Estimates for ideal, clean interfaces

Within surrogate r2SCAN+rVV10, AgSbF$_{6}$ (100) (Ia$\bar{3}$) with a Cu$_{15}$Si$_{4}$ (100) (I$\bar{4}$3d) overlayer (remark: this method failed a lab check: work of separation) is found to have a work of separation (WoS) of 1.5 J/m^2.